# Estimates from a network trained on simulations for materials that may not exist (not simulated directly)

Task: estimate the ML-r²SCAN+rVV10 result for CuTlK3Cl6 [I-4m2, tetragonal].
Answer: hole mass (along c) 0.98 m_e

Q: What does ML-HSE06 give for Sn12Mg2CaTe5Se10 [I4/m, tetragonal]?
A: The predicted least direct gap is 0.69 eV.

Task: estimate the ML-r2SCAN result for Sn5V8MnTeO31 [P-1, triclinic].
Answer: largest atomic moment 2.83 μB

Q: What does ML-r2SCAN give for SnAu2Sc5 [I4/mcm, tetragonal]?
A: The mean interband ε2 from 800 to 2500 nm is 37.0.

Task: estimate the ML-r²SCAN+rVV10 result for CrCe2Na3Se6 [C2/m, monoclinic].
Answer: spin polarisation at Fermi level 100 %

Task: estimate the ML-r2SCAN result for Mg5PtAu4 [P4/mmm].
Answer: sunlight absorbed by an opaque piece 15.4 %

Q: What does ML-r2SCAN give for Mg2VO4Cl [Pbcm]?
A: The universal anisotropy index is 0.261.

Q: What does ML-r2SCAN give for BaLa2ZnO5 [P21/c]?
A: The distance to the next valence band is 0.000 eV.